Neural-network predictions for possibly hypothetical materials (not first-principles results).

Task: estimate the ML-HSE06 hybrid DFT result for monoclinic MnSiO3 (manganese metasilicate) [#15].
Answer: high-frequency dielectric constant 2.96

Task: estimate the ML-r2SCAN meta-GGA result for triclinic Na2Li3Al5Te5Se3S2 [#2].
Answer: r2SCAN-calculated ε_inf 4.69

Task: estimate the ML-r²SCAN and r²SCAN+rVV10 result for tetragonal Ba2ZrSe2S2 [#139].
Answer: high-frequency dielectric constant 7.07

Task: estimate the ML-r²SCAN and r²SCAN+rVV10 result for SrAg2SiSe3S [P1].
Answer: high-frequency dielectric constant 6.56